Estimates, from a fitted model

ML-estimated room-temperature thermal conductivity [W/(m K)]:
tungsten dichloride (WCl2) = 3.4
KLa(MoO4)2 = 2.6
CeOs4N12 = 15
Pb0.91Sn0.09S = 1.2
Ag3NbO3.5Se0.5 = 0.56
Ca0.974Sr0.03Mg0.982Fe0.011Mn0.003C2O6 = 5.3
Ba6Os2Br6O = 0.57
AlGe7 = 20